Machine-learning estimates, not calculations

Within estimated r2SCAN+rVV10, V3B2(201) on a CuInSe2(110) substrate (remark: this method failed a lab check: work of separation) is found to have a work of separation of 2.17 J/m².
Within estimated r2SCAN+rVV10, In(001) on a SnSe(010) [Cmcm] substrate (remark: this method failed a lab check: work of separation) is found to have a work of separation of 0.56 J/m².
Within estimated r2SCAN+rVV10, Nb2AlC(0001) on a CaCl2(100) substrate (remark: this method failed a lab check: work of separation) is found to have a work of separation of 0.79 J/m².
Within estimated r2SCAN+rVV10, P6/mmm NbB2(0001) on C2/m CuNbO3(021) (remark: this method failed a lab check: work of separation) is found to have a work of separation of 3 J/m².
Pm-3m PbTiO3(100) on Pnma BaI2(100) was studied in estimated r2SCAN+rVV10, where its work of separation equals 0.36 J/m².
Within estimated r2SCAN+rVV10, La(001) on TaN-ended Ta2N(−12−11) (ε-Fe2N structure) (remark: this method has passed no lab check, and failed one on pairs that react) is found to have a work of separation of 2.59 J/m².
Within estimated r2SCAN+rVV10, Ir4Si5(001) on an Ag3Sn(100) substrate is found to have a work of separation of 2.16 J/m².
Within estimated r2SCAN+rVV10, V(110) on a Li(100) substrate is found to have a work of separation of 2 J/m².
Within estimated r2SCAN+rVV10, P4/mmm TiAl(101) on R-3m KPrS2(0001) (remark: this method failed a lab check: work of separation) is found to have a work of separation of 0.35 J/m².
P63/mcm Sc5Ge3(10-10) on P63/mcm Sc5Si3(10-10) was studied in estimated r2SCAN+rVV10, where its work of separation equals 3.67 J/m².
BaSnO3(100) on a cubic CdSe(110) substrate was studied in estimated r2SCAN+rVV10, where its work of separation equals 0.99 J/m².
Ce(001) on WB(112) (α-MoB structure) was studied in estimated r2SCAN+rVV10 (remark: this method has passed no lab check, and failed one on pairs that react), where its work of separation equals 3.6 J/m².
P63/mmc Os(0001) on Fd-3m Si(100) was studied in estimated r2SCAN+rVV10 (remark: this method failed a lab check: work of separation), where its work of separation equals 3.63 J/m².
Within estimated r2SCAN+rVV10, hexagonal NbN(10-11) on a Pd2Ge(11-21) substrate is found to have a work of separation of 3.24 J/m².
NbB(001) on a ScVO4(100) substrate was studied in estimated r2SCAN+rVV10 (remark: this method failed a lab check: work of separation), where its work of separation equals 1.49 J/m².
Pm-3m ThTe(110) on Ibam Ti6Ge5(010) was studied in estimated r2SCAN+rVV10, where its work of separation equals 2.17 J/m².